Estimates for ideal, clean interfaces

ML-predicted r2SCAN+rVV10 run on orthorhombic Bi2GeO5(100) with a tetragonal MoO2(001) overlayer (remark: this method failed a lab check: work of separation) finished: separation work = 1.67 J/m²
ML-predicted r2SCAN+rVV10 run on orthorhombic YCuS2(001) with a tetragonal Tb2O2Te(101) overlayer finished: separation work = 0.87 J/m²